Formula	Theory	Remark	Estimated gap with tail states [eV]
melt-quenched amorphous Si0.38Sr0.32Ga0.17Sc0.13O1.53	ML-hybrid DFT (HSE06)	a learned potential made the glass	5.2
melt-quenched amorphous Ti0.44Si0.38La0.18O1.91	ML-hybrid DFT (HSE06)	a learned potential made the glass	4.5